# Predictions of a model fitted to DFT for materials that may not exist (not simulated directly)

ML-r2SCAN+U run on rhombohedral CoFe4MgO8 (R3m) (remark: without LO-TO splitting) finished: highest zone-center phonon = 683 cm⁻¹
ML-r²SCAN run on orthorhombic CrMgO4 (P2_12_12_1) (remark: without LO-TO splitting) finished: highest zone-center phonon = 1036 cm⁻¹
ML-r2SCAN+rVV10 run on tetragonal CaKSb (P4/nmm) (remark: without LO-TO splitting) finished: highest zone-center phonon = 206 cm⁻¹
ML-r²SCAN run on tetragonal CaH24Ru3Sr2 (I-4m2) (remark: without LO-TO splitting) finished: highest zone-center phonon = 2666 cm⁻¹
ML-r²SCAN run on monoclinic BiGeO4 (C2) (remark: without LO-TO splitting) finished: highest zone-center phonon = 790 cm⁻¹
ML-r²SCAN run on monoclinic Lu12MnO28Ta3 (C2) (remark: without LO-TO splitting) finished: highest zone-center phonon = 774 cm⁻¹
ML-r²SCAN run on orthorhombic potassium lutetium tungstate (Pbcn) (remark: without LO-TO splitting) finished: highest zone-center phonon = 979 cm⁻¹
ML-r2SCANh run on tetragonal O12Ra4TiZr3 (I4mm) (remark: without LO-TO splitting) finished: highest zone-center phonon = 760 cm⁻¹